Estimated by a model fitted to DFT

Calculations on orthorhombic PtGe (001)/orthorhombic Y<sub>4</sub>C<sub>5</sub> (100) with ML-predicted r²SCAN+rVV10 yield a work of separation of 2.29 J m⁻². With ML-predicted r²SCAN+rVV10, we obtain for orthorhombic W<sub>2</sub>C (101)/tetragonal Ba<sub>2</sub>ZnN<sub>2</sub> (101) (remark: this method failed a lab check: work of separation) a work of separation of 2.52 J m⁻². With ML-predicted r²SCAN+rVV10, we obtain for ZrSi2-type HfGe<sub>2</sub> (021)/rhombohedral RbSmS<sub>2</sub> (0001) (remark: this method failed a lab check: work of separation) a work of separation of 0.31 J m⁻². Calculations on C15 LuIr<sub>2</sub> (110)/eulytite-type Bi<sub>4</sub>Ge<sub>3</sub>O<sub>12</sub> (110) with ML-predicted r²SCAN+rVV10 (remark: this method failed a lab check: work of separation) yield a work of separation of 2.52 J m⁻². With ML-predicted r²SCAN+rVV10, we obtain for cubic RbCaF<sub>3</sub> (100)/monoclinic LuNbO<sub>4</sub> (110) a work of separation of 1.22 J m⁻². Calculations on cubic TiW (110) [bcc (110)]/tetragonal Hf<sub>2</sub>Si (001) with ML-predicted r²SCAN+rVV10 yield a work of separation of 4.07 J m⁻². With ML-predicted r²SCAN+rVV10, we obtain for P63/mcm Ti5Si3(10-10) on R-3m KLaO2(10-14) (remark: this method failed a lab check: work of separation) a work of separation of 1.25 J m⁻². Calculations on cubic ScAl<sub>3</sub> (111)/body-centered tetragonal In (101) with ML-predicted r²SCAN+rVV10 yield a work of separation of 1.57 J m⁻². Calculations on the interface between Re (0001) and Ni<sub>2</sub>Si (101) (Co2Si structure) with ML-predicted r²SCAN+rVV10 (remark: this method has passed no lab check, and failed one on pairs that react) yield a work of separation of 4.61 J m⁻². Calculations on orthorhombic CaTi<sub>2</sub>O<sub>4</sub> (001)/bcc Nb (100) with ML-predicted r²SCAN+rVV10 yield a work of separation of 2.47 J m⁻². With ML-predicted r²SCAN+rVV10, we obtain for bcc Cr (100)/fcc Al (111) a work of separation of 3.19 J m⁻². Calculations on tetragonal Li<sub>2</sub>CN<sub>2</sub> (101)/rhombohedral BaNiF<sub>6</sub> (11-20) with ML-predicted r²SCAN+rVV10 yield a work of separation of 0.76 J m⁻².